Surrogate-model predictions

Crystal; Symmetry; System; Theory; Remark; Result
bixbyite Y2O3; -; complex of an Al_Y substitution and substitutional tantalum on the yttrium sublattice; ML-predicted HSE06; -; complex binding energy with E_F at the conduction band's bottom 0.31 eV
MgO; Fm-3m; C_Mg-Mn_i pair; surrogate HSE06; shallow levels aren't counted; ε(0/-1) − E_V 4.92 eV